Estimated by a model fitted to DFT

[estimated HSE06] 4H-SiC (P63mc), F on C's site next to interstitial C: pairing energy for Fermi level in the middle of the gap (> 0 is attractive) = 4.32 eV
[ML-predicted HSE06] monoclinic hafnium oxide, O_i-Mn_i pair: pairing energy for Mn_i^0 + O_i^2- → (Mn_i–O_i)^2- (> 0 is attractive) = 0.33 eV